Within ML-r2SCAN, cubic Cu₇Mn in Fm3̄m, #225 is found to have an α_V/3 at 300 K of 15 ppm/°C.

the β-In₀.₅Ga₁.₅O₃–β-Al₁.₂₅Ga₀.₇₅O₃ heterointerface on β-Ga₂O₃(2̄01) was studied in an ML model of a dielectric-dependent hybrid + SOC (remark: this method failed a lab check), where its conduction band offset of β-Al₁.₂₅Ga₀.₇₅O₃ with respect to β-In₀.₅Ga₁.₅O₃ equals 1.2 eV.

Within ML-r2SCAN+rVV10, melt-quenched amorphous Ge₈Se₇Te₈₅ (remark: a learned potential made the glass) is found to have an E_form of 0.1 eV/atom.

Within ML-r2SCAN, an amorphous SiO₂–HfO₂ dielectric stack incorporating an interlayer of boron oxide (remark: a learned potential made the glass; this method failed a lab check; the HfO2 is largely crystalline) is found to have a change in threshold voltage of -0.14 V.

Ti6Ru8Sb3 in P3m1 was studied in ML-r2SCAN, where its shear modulus of elasticity equals 97 GPa.

Within ML-r2SCAN, monoclinic MoLaSbO₆ (1 1 0) in P2₁/c, #14 is found to have an ionization energy of 6.4 eV.

Within ML-r2SCAN+rVV10, tetragonal TaO₂(110) on a monoclinic ScTaO₄(010) substrate (remark: this method failed a lab check) is found to have a W_sep of 1.3 J/m2.

Within ML-r2SCAN+rVV10 with HSE06 band edges, Rh(001) on Al2SiO5(101) (andalusite structure) is found to have an electron Schottky barrier of 3.2 eV.

Within ML-r2SCAN, triclinic rubidium dysprosium double sulfate (RbDy(SO₄)₂) in P1̄, #2 is found to have a ΔE_f of -2.3 eV/atom.

Within ML-r2SCAN+rVV10, melt-quenched amorphous Ca₀.₄₄Si₀.₄Mg₀.₁₆O₁.₄ (remark: a learned potential made the glass) is found to have an elastic modulus (E) of 79 GPa.

cubic LaSe(100)/tetragonal Cs₂HgO₂(001) was studied in ML-r2SCAN+rVV10 with HSE06 band edges (remark: this method failed a lab check), where its electron Schottky barrier equals 0.6 eV.

Within ML-r2SCAN, orthorhombic Y₄N₂S₃ in Pnnm, #58 is found to have a CBM effective mass of 0.8 m0.